Estimated by a model fitted to DFT

Formula, Space group, System, Method, Remark, Result
ZB GaAs, -, F–Zn defect pair (F_As–Zn_Ga), ML-estimated hybrid DFT (HSE06), shallow levels aren't counted, transition level below conduction band (+1/-1) 0.29 eV
rutile TiO2, P42/mnm, P on Ti's site next to Te on O's site, ML-hybrid DFT (HSE06), shallow levels aren't counted, transition level below conduction band (+3/+1) 1.96 eV
wurtzite GaN, P63mc, Nb on Ga's site next to interstitial Be, ML-predicted hybrid DFT (HSE06), shallow levels aren't counted, transition level below conduction band (+1/0) 0 eV
MgO, Fm-3m, Fe–Zr defect pair (Fe_Mg–Zr_Mg), ML-hybrid DFT (HSE06), shallow levels aren't counted, transition level below conduction band (+3/+2) 4.12 eV
o-HfO2, Pca2_1, C–Cu defect pair (C_O–Cu_i), ML-hybrid DFT (HSE06), shallow levels aren't counted, transition level below conduction band (-1/-3) 0.67 eV
wurtzite ZnO, -, K on Zn's site next to Sb on Zn's site, ML-predicted hybrid DFT (HSE06), shallow levels aren't counted, transition level below conduction band (+1/0) 0.43 eV
alpha-quartz SiO2, -, As–Cu defect pair (As_Si–Cu_i), ML-predicted hybrid DFT (HSE06), shallow levels aren't counted, transition level below conduction band (+2/+1) 5.53 eV
theta-Al2O3, -, Cl–Na defect pair (Cl_O–Na_Al), ML-predicted hybrid DFT (HSE06), shallow levels aren't counted, transition level below conduction band (0/-1) 5.33 eV
antiferrodistortive SrTiO3, -, C–Cu defect pair (C_O–Cu_Ti), ML-estimated hybrid DFT (HSE06), shallow levels aren't counted, transition level below conduction band (+4/+3) 2.02 eV
2H-AlN, -, As–Si defect pair (As_Al–Si_N), estimated hybrid DFT (HSE06), shallow levels aren't counted, transition level below conduction band (-1/-3) 0.11 eV
zircon (ZrSiO4), -, Re–Re defect pair (Re_Si–Re_Zr), ML-predicted hybrid DFT (HSE06), shallow levels aren't counted, transition level below conduction band (0/-1) 1.28 eV
zinc-blende Si0.5Ge0.5, -, "Pt–Pt defect pair (Pt_Si–Pt_Si), modeled as an ordered alloy", ML-predicted hybrid DFT (HSE06), shallow levels aren't counted, transition level below conduction band (+1/0) 0.98 eV
2H-MoS2, -, Zr–vacancy defect pair (Zr_Mo–v_Mo), surrogate hybrid DFT (HSE06), shallow levels aren't counted, transition level below conduction band (-1/-2) 1.12 eV
rutile SnO2, P4_2/mnm, Cl–C defect pair (Cl_O–C_i), ML-hybrid DFT (HSE06), shallow levels aren't counted, transition level below conduction band (+5/+3) 1.44 eV
CaF2, Fm-3m, interstitial C next to interstitial Ni, ML-estimated hybrid DFT (HSE06), shallow levels aren't counted, transition level below conduction band (+2/+1) 5.34 eV
zinc-blende InP, F-43m, As–Sn defect pair (As_In–Sn_In), estimated hybrid DFT (HSE06), shallow levels aren't counted, transition level below conduction band (+2/+1) 0.81 eV